Estimated by a model fitted to DFT

With surrogate DFT-HSE06, we obtain for a complex of indium replacing hafnium and nitrogen in an interstitial position in monoclinic HfO₂ a binding energy (positive if they attract) (In_Hf(-1) + N_i(-3) → In_Hf–N_i(-4)) of -0.42 eV.